All results below come from a machine-learned surrogate that estimates what the named method would give; none is a calculation or measurement. Some random noise has been added.

System: interstitial Hf and one Hf atom in place of a host Ce atom on neighbouring sites in CeO2 (Fm-3m) (remark: all defects neutral); functional: ML-HSE06; pairwise binding energy: about 1.8 eV.
The entry for bulk 2H-MoS2 containing one Na atom in an interstitial position and the Cl_S substitutional defect as nearest neighbours records the ML-HSE06 pair binding energy (energy of the isolated neutral defects minus that of the neutral pair) as about 0.65 eV.
With ML-HSE06, the binding energy (cost of moving the two defects far apart, all species neutral) for a single Al atom replacing B and interstitial Cl in adjacent positions in the zinc-blende BAs lattice is 1.06 eV.
Applied to an extra W atom between lattice sites adjacent to Bi on the O sublattice in hafnon, HfSiO4, ML-HSE06 gives the neutral binding energy (referenced to the two isolated neutral defects, positive if pairing is favoured) as 4.4 eV.
